In place of calculations or measurements, all entries below give a machine-learned model's estimate of what the named method would yield. Some random noise has been added.

This section concerns a substitutional palladium dopant neighboring a substitutional bismuth dopant in Si, whose E_b (neutral pair from neutral constituents, energy released on pairing) in ML-HSE06 is about 1.4 eV.
Property: interfacial dopant segregation energy; system: substitutional Ga on the Ge site placed at the Ni$_2$Ge-on-Ge(110) interface (remark: an idealized interface); ML-r2SCAN value: -0.1 eV.
Turning to Au(001) bonded to In$_2$O$_3$(110) (bixbyite type) with S at an areal density of 11.0 nm^-2 in between (remark: not checked against measurements), the ML-r2SCAN relaxed adhesion energy (work per area to split the interface, minimized over which surface keeps the impurity) amounts to 0.4 J/m2.
Density functional theory with ML-HSE06 puts the binding energy for neutral pair from neutral constituents (positive if bound) for a defect pair of substitutional hafnium and substitutional zinc in diamond cubic elemental silicon at about 1.4 eV.
Checked the ML-HSE06 Eb (energy released on pairing) for neutral defects for the V_Si–Ga_Hf complex in zircon-type hafnium silicate and got 1.7 eV.
Note on Si substituting for S and an added S atom on top of the layer in adjacent positions in the 1L-WS$_2$ lattice (remark: all defects neutral): defect-pair binding energy with ML-HSE06 is 2.4 eV.
For Na at an interstitial site at the junction of LaC$_2$ (relaxed from COD 4124622) and Si(001) (remark: an idealized interface), the segregation energy (dopant energy at the best interface site minus that inside the semiconductor) expected from ML-r2SCAN is -0.4 eV.
Note that the ML-HSE06 complex binding energy for neutral pair from neutral constituents (energy released on pairing) for the Ru<sub>Sn</sub>-Cl<sub>i</sub> associate in rutile SnO<sub>2</sub> (P4<sub>2</sub>/mnm) is about 1.2 eV.
This section concerns Ru-terminated caesium chloride-structured RuSi(111) coated with Ag(111), with N at an areal density of 3.4 nm^-2 at the boundary (remark: this method has passed no lab check, and failed one on pairs that react), whose interfacial work of separation (both surfaces relaxed, impurity retained by the one that binds it more strongly) in ML-r²SCAN+rVV10 is 2.1 J/m2.
If ML-HSE06 is used for the Al–Y complex (Al_i–Y_Ge) in germanium (Ge), the resulting pairing energy for neutral pair from neutral constituents (energy cost of separating the pair) is 3.5 eV.
